Machine-learning estimates, not calculations

At the ML-estimated r2SCAN+rVV10 level, rhombohedral LaAlO₃(10-14) on top of cubic GaN(110) shows a W_sep of 2.44 J/m2.
At the ML-estimated r2SCAN+rVV10 level, hexagonal Nb₃S₄(11-20) on top of orthorhombic TaB(001) shows a W_sep of 2.83 J/m2.
At the ML-estimated r2SCAN+rVV10 level, cubic ScS(100) on top of cubic NaCl(100) (remark: this method failed a lab check: work of separation) shows a W_sep of 0.2 J/m2.
According to ML-estimated r2SCAN+rVV10, orthorhombic Pt₃Ge₂(001) on top of cubic La(111) has a W_sep of 3.08 J/m2.